Rough figures, taken from calculations and perturbed at random

crystal  system  theory  remark  result
polar orthorhombic HfO2  complex of fluorine on the oxygen site and an extra, interstitial oxygen atom  approximate HSE06  F_O–O_i(-1) has rearranged away from the named sites; the host may rearrange around F_O–O_i(-3)  location of ε(-1/-3) above the valence band edge 5 eV
3C-SiC  V_Si vacancy beside a N_C substitution  approximate HSE06  -  0/-1 level, VBM-referenced 1.67 eV
α-Al2O3  single Ge atom replacing Al and one O atom in an interstitial position side by side  approximate HSE06  -  +1/-1 ionization level above the VBM 3.15 eV
m-ZrO2  nearest-neighbour configuration of Cl substituting for O and the O interstitial  approximate HSE06  -  ε(-1/-2) above the valence band maximum 5.41 eV
wurtzite AlN  gallium replacing an aluminum atom paired with a V_Al vacancy  approximate HSE06  Ga_Al–v_Al can rearrange into a lower defect  transition level above valence band (-1/-2) 2.43 eV